Rough figures, taken from calculations and perturbed at random

## rhombohedral lanthanum aluminium oxide (R-3c), magnesium substitutional on aluminum next to a calcium substitutional on lanthanum
approximate hybrid DFT (HSE06) results
remark: the host may rearrange around Ca_La–Mg_Al(+2); the host may rearrange around Ca_La–Mg_Al(+1)
transition level below conduction band (+2/+1): 4.93 eV